Ho₆ReO₁₂ in R3̄, neutral vacant oxygen site, O-rich limit by ML-DFT (r2SCAN) → formation enthalpy 4.88 eV
Sr₂ScF₇ in P2₁/c, neutral vacant fluorine site, F-rich limit by ML-DFT (r2SCAN) → formation enthalpy 6.50 eV
ordered Mg₀.₅Zn₀.₅S in Cm, neutral vacant sulfur site, S-rich limit by ML-DFT (r2SCAN) → formation enthalpy 4.17 eV
LaYSi₂O₇ in Aea2, neutral vacant yttrium site, Y-rich limit by ML-DFT (r2SCAN) → formation enthalpy 15.43 eV
YScPdAu in F-43m, neutral Y vacancy, Y-rich by ML-DFT (r2SCAN) → formation enthalpy 2.05 eV
ordered Na₀.₅Li₁.₅HgO₂ in Pm, neutral vacant oxygen site, O-rich limit by ML-DFT (r2SCAN) → formation enthalpy 2.06 eV
MgRh₆Al₅ in Cmmm, neutral vacant rhodium site, Rh-rich limit by ML-DFT (r2SCAN) → formation enthalpy 2.56 eV
Ag₆SiO₄(TeO₄) in I4₁/amd, neutral vacant silver site, Ag-rich limit by ML-DFT (r2SCAN) → formation enthalpy 0.68 eV
disilver dimolybdate in P1̄, neutral vacant oxygen site, O-rich limit by ML-DFT (r2SCAN) → formation enthalpy 3.49 eV
Y₁₈C₉Se₂S₄ in Pmm2, neutral vacant yttrium site, Y-rich limit by ML-DFT (r2SCAN) → formation enthalpy 1.98 eV
Ag₂HgSiSe₄ in Pmn2₁, neutral vacant silver site, Ag-rich limit by ML-DFT (r2SCAN) → formation enthalpy 0.39 eV
Li₅AlS₄ in P2₁/m, neutral vacant sulfur site, S-rich limit by ML-DFT (r2SCAN) → formation enthalpy 4.18 eV